Machine-learning estimates, not calculations

ML-predicted r2SCAN+rVV10 predicts that the Cu3Ge(100) (Pmmn)/GeS(100) (Pnma) interface (remark: this method failed a lab check: work of separation) has a work of separation of 0.83 J/m².